These calculated values have been blurred a little, so none is exact

{"compound": "GaP", "system": "diffusion of interstitial Mn, 2+ charge state, unpaired electrons: 5", "method": "approximate DFT (r2SCAN)", "barrier to long-range migration in three dimensions [eV]": 1.04}
{"compound": "fluorite-type NiSi2", "space_group": "Fm-3m", "system": "diffusion of interstitial B", "method": "approximate DFT (r2SCAN)", "migration energy barrier E_mig (for transport at least along [1 0 0]) [eV]": 0.33}
{"compound": "monoclinic ZrO2", "space_group": "P21/c", "system": "diffusion of interstitial Sn, 4+ charge state", "method": "approximate hybrid DFT (HSE06)", "ΔEm ([1 0 1] direction) [eV]": 2.14}
{"compound": "orthorhombic YF3", "space_group": "Pnma", "system": "diffusion of interstitial Ar, neutral charge state", "method": "approximate DFT (r2SCAN)", "remark": "In r2SCAN another form that isn't compact lies up to 0.2 eV below the one that the barrier counts from", "ΔEm ([0 1 0] direction) [eV]": 0.09}
{"compound": "Rh", "space_group": "Fm-3m", "system": "W migration by the vacancy mechanism, fcc, on Rh's site, paired with a vacancy of Rh", "method": "approximate DFT (r2SCAN)", "barrier to long-range migration in three dimensions [eV]": 1.91}
{"compound": "rhombohedral LiTaO3", "space_group": "R3c", "system": "O-vacancy-assisted migration of O-site C, neutral charge state", "method": "approximate DFT (r2SCAN)", "remark": "The lowest form's or the saddle's largest moves, in the smaller cell and then in HSE06, add up to over 0.8 Å, so HSE06's value is less sure", "migration energy barrier Em parallel to the (0 0 1) plane [eV]": 2.25}
{"compound": "hexagonal La2O3", "space_group": "P-3m1", "system": "diffusion of interstitial Al, 3+ charge state", "method": "approximate DFT (r2SCAN)", "remark": "The lowest form distorts the whole of the smaller supercell, so paths through it had only the larger one's lighter search; The lowest form's or the saddle's largest moves, in the smaller cell and then in HSE06, add up to over 0.8 Å, so HSE06's value is less sure", "migration energy barrier Em parallel to the (0 0 1) plane [eV]": 1}
{"compound": "ZnO", "system": "O-vacancy-assisted migration of O-site C, neutral charge state", "method": "approximate DFT (r2SCAN)", "barrier to long-range migration in three dimensions [eV]": 1.85}